# Machine-learning estimates for materials that may not exist (not first-principles results)

compound	functional	remark	formation energy [eV/atom]
In₂O₃-ZnO-SnO₂-Ga₂O₃ glass (28.3 mol% In₂O₃, 14.5 mol% SnO₂ and 3.3 mol% Ga₂O₃, balance ZnO)	ML-r2SCAN+rVV10	a learned potential made the glass	-1.71
amorphous Mg39B33Fe28 oxide	ML-r2SCAN+rVV10	a learned potential made the glass	-2.59
C₇₃Ge₁₅Ta₁₂ glass (ρ = 3.136 g/cm³)	ML-r2SCAN+rVV10	a learned potential made the glass	0.51
As₁₂Sb₃₇Si₁₂Te₃₉ glass	ML-r2SCAN+rVV10	a learned potential made the glass	0.05